Surrogate-model predictions

According to estimated r2SCAN+rVV10, orthorhombic Ag$_3$Sn(001) on cubic BaF$_2$(111) (remark: this method failed a lab check: work of separation) has a work of separation (WoS) of 0.36 J m-2. At the estimated r2SCAN+rVV10 level, β-TeO$_3$(01-12) on α-B$_6$O(0001) shows a work of separation (WoS) of 4.86 J m-2. At the estimated r2SCAN+rVV10 level, monoclinic HfZrO$_4$(001) [ferroelectric hafnia (100)] on HfO$_2$(010) (Pbca) shows a work of separation (WoS) of 3.78 J m-2. At the estimated r2SCAN+rVV10 level, cubic NaCl(100) on β-In$_2$S$_3$(001) shows a work of separation (WoS) of 0.46 J m-2. According to estimated r2SCAN+rVV10, cubic MgAu(110) on tetragonal WSi$_2$(110) has a work of separation (WoS) of 2.33 J m-2. According to estimated r2SCAN+rVV10, tetragonal Ta$_2$B(101) on trigonal Ti$_2$O(10-10) has a work of separation (WoS) of 4.77 J m-2. At the estimated r2SCAN+rVV10 level, monoclinic TaSe$_3$(10-1) on trigonal MgI$_2$(0001) (remark: this method failed a lab check: work of separation) shows a work of separation (WoS) of 0.18 J m-2. At the estimated r2SCAN+rVV10 level, Pbam Bi2Al4O9(001) on Fm-3m TbN(100) shows a work of separation (WoS) of 0.98 J m-2. According to estimated r2SCAN+rVV10, tetragonal TiAl$_3$(112) on α-CdP$_2$(100) (remark: this method failed a lab check: work of separation) has a work of separation (WoS) of 1.56 J m-2. According to estimated r2SCAN+rVV10, cubic Fe(111) on α-Pt$_2$Si(101) has a work of separation (WoS) of 4.13 J m-2. At the estimated r2SCAN+rVV10 level, orthorhombic Pd$_2$B(110) on wurtzite CuI(10-10) (remark: this method failed a lab check: work of separation) shows a work of separation (WoS) of 1.25 J m-2. According to estimated r2SCAN+rVV10, orthorhombic ZrPtGe(001) on cubic MgSe(100) (remark: this method failed a lab check: work of separation) has a work of separation (WoS) of 1.02 J m-2. At the estimated r2SCAN+rVV10 level, hexagonal Ti$_2$AlC(0001) on L12 NbIr$_3$(111) shows a work of separation (WoS) of 5.43 J m-2. At the estimated r2SCAN+rVV10 level, P4/nmm BaZrN2(001) on P-3m1 Li2CeP2(0001) shows a work of separation (WoS) of 0.93 J m-2. According to estimated r2SCAN+rVV10, Re(0001) on MoSi2(101) (molybdenum disilicide structure) (remark: this method has passed no lab check, and failed one on pairs that react) has an interfacial cleavage energy of 4.57 J m-2. At the estimated r2SCAN+rVV10 level, P63/mcm Hf5Ge3(0001) on Fm-3m Au(111) shows a work of separation (WoS) of 3.57 J m-2.